| formula | symmetry | theory | R at λ = 633 nm [%] |
|---|---|---|---|
| Ca5Ga3RhAu | P6/mmm, no. 191 | ML-r2SCAN | 57.6 |
| FeCo2B3 | Imma, no. 74 | ML-r2SCAN | 54.5 |
| Ca8Rh2Sn | C2/m, no. 12 | ML-r2SCAN | 51.8 |
| LaSc2InN | P4/mmm, no. 123 | ML-r2SCAN | 51.7 |
| Rh5Pt4Ga4 | I4/m | ML-r2SCAN | 63.9 |
| Nb4MoCo3 | I4/mcm, no. 140 | ML-r2SCAN | 62.0 |
| Mg3Zn3Ag4 | P-6m2 | ML-r2SCAN | 72.0 |
| Mg4Ti12CrFe4Ru3 | P3m1 | ML-r2SCAN | 54.4 |
| Sc2Ti5WN8 | P4 | ML-r2SCAN | 79.0 |
| Hf3Mg2AlSi2Pt | P-62m | ML-r2SCAN | 52.1 |
| SiGaTe2 | R-3m, no. 166 | ML-r2SCAN+rVV10 | 60.3 |
| CsScAu2Sb2 | P6_3/mmc, no. 194 | ML-r2SCAN | 43.5 |
| GaMgRhSi2 | I-4m2, no. 119 | ML-r2SCAN | 51.9 |
| Hf3Be2IrGa3 | P-62m | ML-r2SCAN | 50.7 |
| SrAg2Ga | Pnma, no. 62 | ML-r2SCAN | 60.6 |
| Ti6C3OAl2 | C2/m, no. 12 | ML-r2SCAN | 49.2 |